A fitted model's guesses for known or invented materials (not calculations):

Fm-3m TiN(100) on R-3 BiI3(0001) by ML-r2SCAN+rVV10 with HSE06 band edges (remark: this method failed a lab check) → electron barrier -0.5 eV